Machine-learning estimates, not calculations

Q: What does ML-HSE06 give for the first-neighbour pair formed by the Mn_Hf substitutional defect and interstitial N in ferroelectric orthorhombic HfO2 (remark: shallow levels aren't counted)?
A: The ε(0/-1) above the valence band maximum is 2.89 eV.